These calculated values have been blurred a little, so none is exact

Within approximate HSE06, an extra, interstitial Li atom beside N in place of one O atom in α-quartz SiO2 is found to have a binding energy of the pair in charge state 0 of 2.12 eV.

A complex of Be at a B site and Si at a B site in bulk hexagonal BN was studied in approximate HSE06 (remark: Be_B–Si_B(-2) may not be converged), where its complex binding energy for total charge -2 equals -0.16 eV.

Al on Si's site in zircon, ZrSiO4 was studied in approximate HSE06, where its E(+1/0) − E_VBM equals -0.01 eV.

Within approximate HSE06, the Sc_Al-Zr_Al pair in wurtzite AlN in P63mc is found to have an association energy for Sc_Al(0) + Zr_Al(-1) → Sc_Al–Zr_Al(-1) of 0.43 eV.

Within approximate HSE06, the Ga_As-Mg_Ga pair in cubic GaAs is found to have an energy of the -1/-2 transition above the valence band top of 1.51 eV.

Within approximate HSE06, Al substituting for Si as a nearest neighbour of substitutional Ti on the Si site in β-Si3N4 in P63/m is found to have a defect-pair binding energy for Al_Si(-1) + Ti_Si(0) → Al_Si–Ti_Si(-1) of -0.06 eV.

Within approximate HSE06, B on Si's site next to interstitial F in zinc-blende SiGe (an ordered alloy) (remark: B_Si–F_i can rearrange into a lower defect; B_Si(-1) can rearrange into a lower defect; F_i can rearrange into a lower defect) is found to have an energy released by the reaction B_Si(-1) + F_i(-1) → B_Si–F_i(-2) of -0.4 eV.

Ti on Mo's site next to interstitial H in bulk 2H-MoS2 was studied in approximate HSE06, where its binding energy (positive if they attract) (Ti_Mo(-1) + H_i(+1) → Ti_Mo–H_i(0)) equals 0.74 eV.

The H_i defect adjacent to Y occupying one Ca site in cubic CaF2 was studied in approximate HSE06, where its binding energy (positive if they attract) (Y_Ca(+1) + H_i(-1) → Y_Ca–H_i(0)) equals 0.43 eV.

Within approximate HSE06, N replacing a C atom in diamond is found to have a transition level above valence band (+1/0) of 3.39 eV.

Within approximate HSE06, a Ti_Hf substitution paired with a hafnium vacancy in HfO2 in Pca21 (remark: the host may rearrange around Ti_Hf–v_Hf(-1); Ti_Hf–v_Hf can rearrange into a lower defect) is found to have a distance of the -1/-2 level below the conduction band of 4.18 eV.

A nearest-neighbor pair of a vacancy on the Al site and substitutional Ga on the Al sublattice in α-Al2O3 was studied in approximate HSE06 (remark: Ga_Al–v_Al(+3) can rearrange into a lower defect; Ga_Al–v_Al(+2) can rearrange into a lower defect; Ga_Al–v_Al can rearrange into a lower defect), where its +3/+2 level, VBM-referenced equals 0.07 eV.

Within approximate HSE06, a nearest-neighbor pair of a V_Ga vacancy and Mg in place of one Ga atom in β-Ga2O3 in C2/m (remark: Mg_Ga–v_Ga(+2) can rearrange into a lower defect; the host may rearrange around Mg_Ga–v_Ga(+2); Mg_Ga–v_Ga(+1) can rearrange into a lower defect; the host may rearrange around Mg_Ga–v_Ga(+1); Mg_Ga–v_Ga can rearrange into a lower defect) is found to have a (+2/+1) level measured from the valence band maximum of 0.69 eV.

Se on P's site next to a vacancy of P in zinc-blende InP was studied in approximate HSE06 (remark: the host may rearrange around Se_P–v_P(0)), where its binding energy (attraction positive) for Se_P(+1) + v_P(-1) → Se_P–v_P(0) equals 0.66 eV.

In migration by the interstitial mechanism in TiO2 in P42/mnm (rutile, charge +3) was studied in approximate r2SCAN (remark: In r2SCAN a form with the displaced host atom further from the guest, or the host further rearranged, lies up to 0.5 eV below the lowest compact form), where its diffusion barrier (in all three dimensions) equals 1.21 eV.

Within approximate HSE06, Al on Si's site next to N on O's site in hafnon, HfSiO4 (remark: the host may rearrange around Al_Si–N_O(+2)) is found to have a charge-conserving binding energy for Al_Si(0) + N_O(+2) → Al_Si–N_O(+2) of 3.25 eV.

Within approximate HSE06, the 1NN complex of La at a site normally held by Zr with the H_i defect in monoclinic ZrO2 (remark: the host may rearrange around La_Zr–H_i(+2); the host may rearrange around La_Zr(+1)) is found to have a binding energy (positive if they attract) (La_Zr(+1) + H_i(+1) → La_Zr–H_i(+2)) of 0.31 eV.

A vacancy left by a missing O atom and the V_O defect side by side in wurtzite ZnO was studied in approximate HSE06, where its thermodynamic +2/0 level above the valence band equals 1.76 eV.

A complex of substitutional F on the O site and the Ta_Hf substitutional defect at nearest-neighbour separation in Hf0.5Zr0.5O2 in hafnia's polar orthorhombic form, with Hf and Zr in alternate (001) planes was studied in approximate HSE06 (remark: some electrons of Ta_Hf(-3) may be the host's own), where its binding energy (positive if they attract) (F_O(+1) + Ta_Hf(-3) → F_O–Ta_Hf(-2)) equals 0.87 eV.

Within approximate r2SCAN, the +3 state of interstitial As atoms in crystalline InGaZnO4, with Ga and Zn ordered in rows is found to have a hopping barrier for long-range diffusion (along [0 1 0]) of 1.13 eV.

Within approximate HSE06, F on C's site next to P on Si's site in 4H-SiC is found to have a binding energy (positive if they attract) (F_C(0) + P_Si(+1) → F_C–P_Si(+1)) of 0.86 eV.

Within approximate HSE06, the In_Ga-Ga_i pair in hexagonal GaN is found to have a binding energy, neutral complex from neutral partners of 0.44 eV.

Substitutional F on the O sublattice diffusing with a O vacancy, q = +1 in hexagonal La2O3 was studied in approximate HSE06 (remark: At the highest saddle the closed shell isn't the lowest electronic state; In r2SCAN a state with 2 unpaired electrons is lower at the lowest form or the saddle, and no path was calculated in it), where its rate-limiting migration barrier (within the (0 0 1) plane) equals 1.96 eV.

O on As's site next to a vacancy of As in zinc-blende AlAs in F-43m was studied in approximate HSE06 (remark: the host may rearrange around O_As–v_As(-1); O_As–v_As can rearrange into a lower defect), where its pair binding energy for a Fermi level at the conduction band's bottom equals 0.58 eV.